Surrogate-model predictions for materials that may not exist:

Crystal & Space group & System & Functional & Remark & Result \\
\hline
I4 Te1 & P2/c, #13 & - & ML-r²SCAN+rVV10 & - & shear modulus of elasticity 6.0 GPa \\
C₁₈H₃₀Ag₆Pa₄O₁₈S₂ & P1̄, #2 & - & ML-r²SCAN+rVV10 & - & mh 4.9 m0 \\
Ra2RhO5 & Pnma & (101) surface & ML-r2SCAN & - & surface energy γ 0.53 J/m^2 \\
amorphous Zr59Al25Y16 oxynitride with 31% N & - & - & ML-r²SCAN with HSE06's shift & a learned potential made the glass; this method failed a lab check & estimated optical band gap (Tauc) 3.57 eV \\
ZrSiS/PdS₂ monolayer junction & - & - & ML-r²SCAN+rVV10 & - & unrelaxed interfacial cleavage energy 0.29 J/m^2 \\
Y3Cd2Ga4Si2 & P-3m1 & - & ML-r2SCAN & - & Drude plasma energy ħΩ_p 3.42 eV \\
ZrSiTe/BiOBr monolayer junction & - & - & ML-r²SCAN+rVV10 with HSE06 band edges & this method failed a lab check & electron injection barrier 0.04 eV \\
Ru (101̄0)/WSSe monolayer (S side down) junction & - & - & ML-r²SCAN+rVV10 with HSE06 band edges & this method failed a lab check & electron injection barrier 0.71 eV \\
R-3m Sb(0001) on I-4 ZnGa2S4(100) & - & - & ML-r²SCAN+rVV10 with HSE06 band edges & this method failed a lab check & electron injection barrier 0.74 eV \\
Zn3CoAl8O16 & P-4m2 & - & ML-r²SCAN+U & without LO-TO splitting & highest optical phonon frequency at Γ 777 cm-1 \\
Hf5 Mn3 N10 & P4mm, #99 & (102)-oriented surface & an ML model of the study of adsorption in HSE06+D4 (starting from r²SCAN's structures) & - & H₂O adsorption energy (HSE06+D4) -1.21 eV \\
Zr₀.₄₆Bi₀.₃₄Pb₀.₁₃Ti₀.₀₇Ox glass & - & - & ML-r2SCAN & a learned potential made the glass & static dielectric constant 24.3 \\
Ca2 Hf1 Sb4 Sc1 & P2/m, #10 & - & ML-r²SCAN+rVV10 & - & shear modulus of elasticity 28.0 GPa \\
Zn₀.₆₇Ga₀.₂₆Sn₀.₀₇Ox glass & - & - & ML-r²SCAN+rVV10 & a learned potential made the glass & elastic modulus (E) 98 GPa \\
Li4 Pr1 S8 Y3 & R3̄m, #166 & - & ML-r2SCAN & - & electron effective mass 0.54 m0 \\
As1 Bi1 F6 & R3̄, #148 & - & ML-HSE06 & - & optical dielectric constant 2.76 \\
Al1 Au1 Si2 & P4/nmm, #129 & - & ML-r2SCAN & - & formation energy from the elements 0.05 eV per atom \\
Tl2SiS3 & I4/mmm & - & ML-r²SCAN+rVV10 & - & formation energy from the elements -0.67 eV per atom \\
RbKTeSe4 & Cm & - & ML-r²SCAN and r²SCAN+rVV10 & - & static relative permittivity 12.7 \\
Ni1 O5 Sc2 & P4₂/mbc, #135 & (111)-oriented surface, from the bulk band edges & ML-r2SCAN & - & ionization potential 6.40 eV \\
NbRh on SiGe(110) & - & - & ML-r2SCAN & - & interfacial energy -0.10 J/m^2 \\
amorphous Si51Zr32La17 oxynitride with 32% N & - & - & ML-r2SCAN & a learned potential made the glass & static dielectric constant 15.3 \\
Ge1 Hg2 O4 & Fddd, #70 & O-site Ba (Ba(O)) & ML-r²SCAN+rVV10 with HSE06 band edges & further charges may be stable & trap level Et − Ev (+1/0) 2.04 eV \\
B4 Pt1 Sc1 & Pbam, #55 & - & ML-r2SCAN & - & direction-averaged coefficient of linear thermal expansion (CLTE) at 300 K 7.8 ppm/°C \\
K2 Mn1 Te2 & Ibam, #72 & - & ML-HSE06 & - & optical dielectric constant 4.22 \\
Cd3 S2 Te1 & Cc, #9 & Te self-interstitial (Teᵢ) & ML-r²SCAN with HSE06 band edges & further charges may be stable & trap level Et − Ev (+1/0) 0.63 eV \\
Cu1 S2 & P2₁/c, #14 & - & ML-r2SCAN & without LO-TO splitting & highest optical phonon frequency at Γ 510 cm-1 \\
Ga₀.₅₆₂₅In₀.₄₃₇₅Sb/InP interface on GaAs(001) & - & - & ML-HSE06 with spin–orbit coupling & this method failed a lab check & CBM of InP relative to In₀.₄₃₇₅Ga₀.₅₆₂₅Sb -0.02 eV \\
Pm-3m TiRu(110) on Pm-3m CsHgF3(100) & - & - & ML-r²SCAN+rVV10 & this method failed a lab check & work of separation W_sep 3.61 J/m^2 \\
NiGeUO6 & P42nm & (100) surface & ML-r²SCAN+rVV10 & - & ionization potential 7.26 eV \\
Ba1 Rh1 Zn2 & Cmcm, #63 & - & ML-r2SCAN & - & formation energy from the elements -0.39 eV per atom \\
Au2 Pd6 Pt1 & C2/m, #12 & - & ML-r2SCAN & - & estimated energy band gap 0.00 eV \\